ML estimates (not first-principles results)

We ran ML-HSE06 hybrid DFT on Ca4Zn2P2S2Br5Cl in P-1 and found that its predicted band gap is 3.00 eV. When titanium cobalt antimonide in F-43m is calculated with ML-r2SCAN meta-GGA, the mean linear thermal expansion at 300 K is 7.9 ppm/K.